# Output of a DFT surrogate for known or invented materials (not calculations)

According to ML-r²SCAN shifted to the HSE06 gap, TaPuO4 (Pmc21, #26) has an onset of direct absorption at 10 per μm of 3.04 eV.